According to ML-r2SCAN+rVV10, CaCl₆KRh (P3̄1c, no. 163) has a me* of 14.1 m0. According to ML-r2SCAN meta-GGA, GaSiTaO6 (P42nm) has a me* of 1.04 m0. At the ML-r2SCAN, without spin-orbit coupling, over all directions level, FeO₆Sc₂Y (P2₁, no. 4) shows a me* of 25.9 m0. At the ML-r2SCAN meta-GGA level, BaLaCaAmO5 (Fmmm) shows a me* of 6.7 m0. At the ML-r2SCAN+rVV10 level, Ba₂CaS₆Sr₃ (C2/m, no. 12) shows a me* of 0.44 m0. According to ML-r2SCAN+rVV10, H₂₂OSe₁₃ (P2₁, no. 4) has a me* of 1.60 m0. At the ML-r2SCAN+rVV10 level, Ge₂I₆Sn (Fdd2, no. 43) shows a me* of 0.47 m0. At the ML-r2SCAN meta-GGA level, NaPF₆·H₂Te (Pnna, no. 52) shows a me* of 3.3 m0. At the ML-r2SCAN meta-GGA level, K3Rb6Hg7F23 (I4/mmm) shows a me* of 0.53 m0. According to ML-r2SCAN+rVV10, Cl₆InLiSn₂ (R3, no. 146) has a me* of 1.23 m0. At the ML-r2SCAN+rVV10 level, C₁₄H₉BrTb₂O₂ (P2₁, no. 4) shows a me* of 5.1 m0. According to ML-r2SCAN+rVV10, BrFMg₄N₂OSe₅Y₄ (P1̄, no. 2) has a me* of 1.00 m0.